Estimated by a model fitted to DFT

[ML-predicted HSE06] diamond, O_C-Pd_C complex (remark: shallow levels aren't counted): -1/-2 ionization level above the VBM = 4.27 eV
[ML-predicted HSE06] β-Ga2O3, P on the Ga sublattice with Ga at an interstitial site as its nearest neighbour (remark: shallow levels aren't counted): ε(+3/+1) − E_V = 3.44 eV
[ML-estimated HSE06] 3C-SiC, nearest-neighbour configuration of Pd substituting for C and Fe at an interstitial site (remark: shallow levels aren't counted): ε(+1/0) above the valence band maximum = 1.2 eV
[estimated HSE06] α-quartz SiO2 (P3221), Be-on-Si substitution next to the V_Si defect (remark: shallow levels aren't counted): thermodynamic charge transition level (+1/0) from the valence band = 0.57 eV
[estimated HSE06] beta-Si3N4, Ca occupying one Si site and a single N atom replacing Si on neighbouring sites (remark: shallow levels aren't counted): (-2/-3) level measured from the valence band maximum = 3.62 eV
[ML-HSE06] polar orthorhombic HfO2 (Pca21), Ca in place of one Hf atom next to a Ni interstitial (remark: shallow levels aren't counted): transition level for +2/+1 relative to the VBM = 1.16 eV
[ML-predicted HSE06] rhombohedral LaAlO3 (R-3c), B on Al's site next to Nb on Al's site (remark: shallow levels aren't counted): ε(+1/0) referenced to the valence band edge = 4.39 eV
[ML-predicted HSE06] α-Al2O3, iron atom occupying an aluminum site next to an extra, interstitial chlorine atom (remark: shallow levels aren't counted): ε(0/-1) − E_V = 4.24 eV
[ML-HSE06] bulk 2H-WSe2, nearest-neighbor pair of a Hf_W substitution and F on the Se site (remark: shallow levels aren't counted): ε(0/-1) − E_V = 0.21 eV
[surrogate HSE06] hexagonal La2O3, Hf on La's site next to P on O's site (remark: shallow levels aren't counted): +8/+6 level, VBM-referenced = 1.34 eV
[ML-predicted HSE06] hexagonal GaN, vacancy left by a missing Ga atom adjacent to a vacancy left by a missing Ga atom (remark: shallow levels aren't counted): (-1/-2) level measured from the valence band maximum = 1.7 eV
[ML-estimated HSE06] HfSiO4 (I41/amd), Al on Hf's site next to P on Hf's site (remark: shallow levels aren't counted): transition level above valence band (0/-2) = 4.82 eV